Surrogate-model predictions

monoclinic HfO2 (space group P2_1/c, no. 14), complex of substitutional niobium on the hafnium site and substitutional zirconium on the hafnium site (Nb_Hf–Zr_Hf); surrogate HSE06; Eb (Fermi energy at mid-gap, positive = bound) 0 eV
alpha-quartz SiO2, complex of substitutional phosphorus on the silicon site and an interstitial carbon atom (P_Si–C_i); ML-HSE06; Eb (P_Si (q = +1) + C_i (q = +1) ⇌ (P_Si–C_i) (q = +2), positive = bound) -1.01 eV